Provenance: each value below was estimated by a machine-learned model emulating the named method, and none was calculated or measured. Some random noise has been added.

The predicted relaxed work of separation for the Ni(001)/HfO2(101) (tetragonal zirconia structure) interface after the addition of Cl at 0.27 monolayer coverage (remark: not checked against measurements), using ML-estimated r2SCAN, is about 0.01 J/m2.
In ML-estimated r2SCAN+rVV10, the relaxed film-substrate work of separation associated with an interface holding 1.3e15 atoms/cm² of F between V(110) and Hf-ended SrHfO3(101) (orthorhombic perovskite structure) (remark: this method failed a lab check: a work of adhesion's change between two substrates) is 0.99 J/m2.
The entry for Pd(111) on BaO-ended BaSnO3(001) (cubic perovskite structure) with 5.9 Cl atoms per square nanometre where the two meet (remark: not checked against measurements) records the ML-estimated r2SCAN relaxed interfacial work of separation as about 0.4 J/m².
ML-estimated r2SCAN+rVV10 puts the work of adhesion (energy per area to part the interface into relaxed surfaces, leaving the impurity where the energy is lower) for TiN(001)/Fe2P-type Pd2Si(11-21) with B at a coverage of 0.50 ML between film and substrate (remark: this method has passed no lab check, and failed one on pairs that react) at about 2.4 J/m2.
ML-estimated r2SCAN | a layer of Ni(111) on a substrate of Hf-ended orthorhombic perovskite-type SrHfO3(010) with 12.0 atoms of Si per square nanometre sandwiched between them (remark: not checked against measurements) | relaxed work of separation | about 1.1 J/m²
The work of separation obtained with ML-estimated r2SCAN for ZrO2(-111) (baddeleyite structure) covered first with a sheet density of 4.5e14 F atoms per cm² and then with Ni(001) (remark: not checked against measurements) is 1.1 J/m2.
This section concerns GaN(11-20) (wurtzite structure) coated with La(001), with a sheet density of 2.6e14 S atoms per cm² at the boundary (remark: this method failed its lab check), whose relaxed work of separation (impurity left on the energetically preferred surface) in ML-estimated r2SCAN+rVV10 is 2.7 J/m2.
Applied to Mo(110) deposited over 3.0 atoms/nm² of Zr on Sr-ended orthorhombic perovskite-type SrHfO3(010) (remark: not checked against measurements), ML-estimated r2SCAN gives the relaxed adhesion energy (work per area to split the interface, minimized over which surface keeps the impurity) as about 1.2 J/m2.
The ML-estimated r2SCAN prediction for the work of adhesion (energy per area to part the interface into relaxed surfaces, leaving the impurity where the energy is lower) of TiN(001) in contact with fluorite-type CaF2(110) across an interface containing S impurities at 9.6e14 cm⁻² (remark: not checked against measurements) is 0.0 J/m2.
ML-estimated r2SCAN | Pt(001) on scheelite-type SrMoO4(112) with O at a dose of 1.1e15 cm^-2 trapped beneath the film (remark: not checked against measurements) | relaxed adhesion energy (work per area to split the interface, minimized over which surface keeps the impurity) | 0.3 J/m²
For a layer of Pt(111) on a substrate of Al2O3(0001) (corundum structure) with F impurities at 8.9e14 cm⁻² sandwiched between them (remark: this method failed a lab check: a work of adhesion's change between two substrates), the relaxed film-substrate work of separation at the ML-estimated r2SCAN+rVV10 level of theory is 2.1 J/m².
Modelling Li(110) on B-ended TiB2(0001) (aluminium diboride structure) with 1.3e15 B atoms per square centimetre between them (remark: this method has passed no lab check, and failed one on pairs that react) with ML-estimated r2SCAN+rVV10, one finds that the relaxed adhesion energy (work per area to split the interface, minimized over which surface keeps the impurity) is about 3.1 J/m².
If you need the interfacial work of separation (both surfaces relaxed, impurity retained by the one that binds it more strongly) for Nb(110)/MgO(001) (rock salt structure) with B at 8.5 atoms per nm² between film and substrate (remark: not checked against measurements), ML-estimated r2SCAN gives about 0.8 J/m2.
ML-estimated r2SCAN+rVV10 | Mo(110) on rhombohedral perovskite-type LaAlO3(10-14) with H at a coverage of 1/3 ML where the two meet (remark: this method failed a lab check: a work of adhesion's change between two substrates) | relaxed adhesion energy (work per area to split the interface, minimized over which surface keeps the impurity) | about 1.84 J/m²
For the relaxed work of separation (impurity left on the energetically preferred surface) of the interface between Ag(111) and TaN(10-11) (ε-TaN structure) containing 6.0 H atoms per square nanometre (remark: not checked against measurements), ML-estimated r2SCAN yields 0.6 J/m².
The ML-estimated r2SCAN number for the relaxed work of separation (cost per unit area of detaching the film, with the impurity on the more favourable face) of TiN(001) bonded to TaN-ended ε-Fe2N-type Ta2N(11-21) with 5.9e14 atoms/cm² of Ti in between (remark: not checked against measurements) is about 1.8 J/m2.
